Estimated by a model fitted to DFT

Formula & Method & Remark & Result \\
\hline
Fd-3m ScNi2(111) on Pnma SrCaSi(001) & surrogate r2SCAN+rVV10 & this method failed a lab check: work of separation & interface separation energy 2.49 J m-2 \\
hexagonal Os(10-10)/rhombohedral ZnPdF$_6$(0001) & surrogate r2SCAN+rVV10 & this method failed a lab check: work of separation & interface separation energy 2.9 J m-2 \\
Nb(110) on Na2O(111) (antifluorite structure) & surrogate r2SCAN+rVV10 & this method failed a lab check: a work of adhesion's change between two substrates & work of interfacial separation per unit area 0.41 J m-2 \\
Im-3m Nb(110) on Cmcm InVO4(010) & surrogate r2SCAN+rVV10 & this method failed a lab check: work of separation & interface separation energy 2.91 J m-2 \\
Sb(0001) coating on NaF(110) & surrogate r2SCAN+rVV10 & this method failed a lab check: a work of adhesion's change between two substrates & work of interfacial separation per unit area 0.2 J m-2 \\
I4/mmm Hf3Te2(001) on P42/n Nb3Si(100) & surrogate r2SCAN+rVV10 & - & interface separation energy 1.45 J m-2 \\
TiSi$_2$(021) [Cmcm]/rhombohedral PtCoO$_2$(01-12) & surrogate r2SCAN+rVV10 & - & interface separation energy 2.49 J m-2 \\
cubic V$_3$Sb(110)/tetragonal RuIn$_3$(001) & surrogate r2SCAN+rVV10 & this method failed a lab check: work of separation & interface separation energy 3.53 J m-2 \\